monoclinic zinc indate [Pm] / ML-DFT-r2SCAN / distance to the next valence band 0.041 eV
InAsS2(SeS3)2 [Pm] / ML-DFT-r2SCAN / distance to the next valence band 0.128 eV
VPO4 [Pc] / ML-DFT-r2SCAN / distance to the next valence band 0.011 eV
monoclinic Br2CaFK [P2_1/m] / ML-r2SCAN+rVV10 / distance to the next valence band 0.012 eV
Ba3SrBr4F4 [P4mm] / ML-DFT-r2SCAN / distance to the next valence band 0.000 eV
monoclinic At5Sn2Tl [Pc] / ML-r2SCAN+rVV10 / distance to the next valence band 0.166 eV
CaB2Te2S6 [P-1] / ML-r2SCAN+rVV10 / distance to the next valence band 0.529 eV
monoclinic Cu2GeO4Zn [C2] / ML-r2SCAN+rVV10 / distance to the next valence band 0.260 eV
monoclinic CrMo7N24Y8 [C2/m] / ML-DFT-r2SCAN / distance to the next valence band 0.060 eV
triclinic C10F6N10Na16O2Si [P-1] / ML-r2SCAN+rVV10 / distance to the next valence band 0.005 eV
rhombohedral Be2Cl8Rb2Sr [R-3m] / ML-DFT-r2SCAN / distance to the next valence band 0.004 eV
monoclinic Ca2CrF10Sc [P2/m] / ML-DFT-r2SCAN / distance to the next valence band 0.009 eV
cubic Ca3HgSe4 [P-43m] / ML-r2SCAN+rVV10 / distance to the next valence band 0.000 eV
monoclinic Cs2I3Lu2Nd3S10 [P2] / ML-DFT-r2SCAN / distance to the next valence band 0.047 eV
orthorhombic AgCCsO3 [Ibca] / ML-DFT-r2SCAN / distance to the next valence band 0.002 eV
rhombohedral AlNaS2 [R-3c] / ML-DFT-r2SCAN / distance to the next valence band 0.006 eV